| formula | symmetry | case | method | remark | result |
|---|---|---|---|---|---|
| a-SiO2/(Pb,Gd)Ox/a-HfO2 (Pb:Gd = 50:50 in the interlayer) | - | - | ML-r2SCAN | a learned potential made the glass; this method failed a lab check; the HfO2 is largely crystalline | Vth shift -0.705 V |
| Mo4CoV4MnTa10 | P4mm | - | ML-r2SCAN | - | shear modulus of elasticity 77 GPa |
| Ca2Y3Nb3O14 | P-1 | - | ML-r2SCAN | - | me* 2.52 m0 |
| scandium antimonide (100)/magnesium germanide (110) | - | - | ML-r2SCAN+rVV10 | this method failed a lab check | work of separation per unit area 0.93 J/m² |
| BaYAlGeO6 | F-43m | (110) surface | ML-r2SCAN | - | surface energy γ 1.23 J/m² |
| Sn2SiO4 | P2 | - | ML-r2SCAN | without LO-TO splitting | top zone-centre optical mode 963 1/cm |
| Mg0.38Si0.32La0.22Ti0.08O1.51 glass | - | - | an ML model of a learned potential | - | density 3.85 g cm⁻³ |
| Al0.92Sc0.08 glass | - | - | ML-r2SCAN | a learned potential made the glass | density 3.47 g cm⁻³ |
| Al2Dy2BaO7 | R-3c | - | ML-r2SCAN | - | me* 0.65 m0 |
| C2H9N9O | P-1 | - | ML-HSE06 | - | estimated bandgap energy 5.11 eV |
| Ca4Si2H3NO8 | Cmm2 | - | ML-r2SCAN+rVV10 | - | B0 89 GPa |
| Ti2Pd3 on silicon(110), with interfacial Li | - | - | ML-r2SCAN with HSE06 band edges | this method failed a lab check | Ec − EF at the interface 0.47 eV |
| gold(001) bonded to baryte-structured barium sulfate (001) | - | - | ML-r2SCAN+rVV10 with HSE06 band edges | - | Ec − EF at the interface 4.77 eV |
| Al3MgNi | P21/m | (100) surface | ML-r2SCAN | - | workfunction 3.97 eV |
| Pt3Sn(111) on Y2O3(110) (bixbyite structure) | - | - | ML-r2SCAN+rVV10 with HSE06 band edges | - | Ec − EF at the interface 2.93 eV |
| germylrubidium | P21/m | - | ML-r2SCAN | without LO-TO splitting | top zone-centre optical mode 1970 1/cm |
| TiNi2Ga on aluminum nitride (000-1) | - | - | ML-r2SCAN with HSE06 band edges | this method failed a lab check | Ec − EF at the interface 2.24 eV |
| Ga2Mo3O12 | Pbcn | (010) surface | ML-RPBE | - | H adsorption energy (RPBE) 0.40 eV |
| Sn2AlPd6 | P-62m | one aluminum and one palladium atom with their lattice sites swapped, charge: 0 | ML-r2SCAN | - | energy cost of swapping two nearby atoms 1.38 eV |
| Nb6ZnS8 | R3 | - | ML-r2SCAN | - | estimated bandgap energy 0.00 eV |
| NbMg2N3 | Fddd | Mg_i center | ML-r2SCAN with HSE06 band edges | further charges may be stable | acceptor level (0/−1) above Ev 2.06 eV |
| monolayer BiOI on HfTe2 | - | - | ML-r2SCAN+rVV10 with HSE06 band edges | this method failed a lab check | Ec − EF at the interface 0.05 eV |
| Pr3SbTe2 | C2/m | - | ML-r2SCAN+rVV10 | - | Drude plasma energy ħΩ_p 4.18 eV |
| TiN(001) on MgGa2O4(001) (spinel structure) | - | - | ML-r2SCAN+rVV10 with HSE06 band edges | - | Ec − EF at the interface 0.45 eV |